Within ML-r²SCAN, LiRaBS3 (I4/m) is found to have a mean polar LO phonon energy of 26 meV. Ba3In2P4 (Pnnm) was studied in ML-r2SCAN+rVV10 and r2SCAN, where its mean polar LO phonon energy equals 28 meV. Ra3SrGe8O8N8 (P1) was studied in ML-r²SCAN, where its mean polar LO phonon energy equals 40 meV. Within ML-r2SCAN+rVV10 and r2SCAN, zinc-blende CoSe is found to have a mean polar LO phonon energy of 33 meV. Within ML-r²SCAN, Cu2ZnSiTe2Se2 (C2) is found to have a mean polar LO phonon energy of 28 meV. Lu3BiO6 (R-3) was studied in ML-r²SCAN, where its mean polar LO phonon energy equals 60 meV. ErSbO4 (I41/amd) was studied in ML-r²SCAN, where its mean polar LO phonon energy equals 58 meV. MgCl2 (P42/mnm) was studied in ML-r²SCAN, where its mean polar LO phonon energy equals 43 meV. Within ML-r2SCAN+rVV10 and r2SCAN, ZrSnI6 (P-31c) is found to have a mean polar LO phonon energy of 18 meV. Within ML-r2SCAN+rVV10 and r2SCAN, Sr2ZnSbN (P21/m) is found to have a mean polar LO phonon energy of 32 meV. KLaGeSe4 (P21) was studied in ML-r2SCAN+rVV10 and r2SCAN, where its mean polar LO phonon energy equals 19 meV. Within ML-r²SCAN, ScCdS2Br (C2/m) is found to have a mean polar LO phonon energy of 32 meV. K2BaNaMgPO6 (I-4) was studied in ML-r²SCAN, where its mean polar LO phonon energy equals 45 meV. ordered ZnTe0.75S0.25 (Pmm2) was studied in ML-r2SCAN+rVV10 and r2SCAN, where its mean polar LO phonon energy equals 29 meV. Within ML-r²SCAN, CuP2 (P21/c) is found to have a mean polar LO phonon energy of 27 meV. Within ML-r²SCAN, NdBi2O4Br (P4/mmm) is found to have a mean polar LO phonon energy of 43 meV. Within ML-r²SCAN, Cd2V2O7 (P-1) is found to have a mean polar LO phonon energy of 52 meV. Within ML-r²SCAN, HfPb7S8F8 (P21) is found to have a mean polar LO phonon energy of 27 meV. Within ML-r2SCAN+rVV10 and r2SCAN, Tl2CdSiSe4 (I-42m) is found to have a mean polar LO phonon energy of 14 meV. Within ML-r²SCAN, YF3 (Pnma) is found to have a mean polar LO phonon energy of 58 meV. Th3AlCdCuTe3S6 (P-1) was studied in ML-r2SCAN+rVV10 and r2SCAN, where its mean polar LO phonon energy equals 26 meV. Within ML-r²SCAN, SrPb(AsO4)2 (C2/m) is found to have a mean polar LO phonon energy of 41 meV. K3Sc4Ag3Bi2O12 (P2) was studied in ML-r²SCAN, where its mean polar LO phonon energy equals 54 meV. SrBeP2O7 (P21/c) was studied in ML-r²SCAN, where its mean polar LO phonon energy equals 63 meV. Within ML-r2SCAN+rVV10 and r2SCAN, Sb2OS2 (C2/m) is found to have a mean polar LO phonon energy of 32 meV. Within ML-r²SCAN, KPd2O3 (R-3m) is found to have a mean polar LO phonon energy of 42 meV. ordered CaZrAl0.25Ga1.75O6 (R-3) was studied in ML-r²SCAN, where its mean polar LO phonon energy equals 65 meV. Within ML-r²SCAN, CsBaH3 (Pm-3m) is found to have a mean polar LO phonon energy of 84 meV. SiSn2GeSe8 (P4/mcc) was studied in ML-r2SCAN+rVV10 and r2SCAN, where its mean polar LO phonon energy equals 22 meV. GaIn7O12 (R-3) was studied in ML-r²SCAN, where its mean polar LO phonon energy equals 68 meV. Y8Al7RhO24 (P-1) was studied in ML-r²SCAN, where its mean polar LO phonon energy equals 72 meV. KZnP3O9 (P-6c2) was studied in ML-r²SCAN, where its mean polar LO phonon energy equals 59 meV.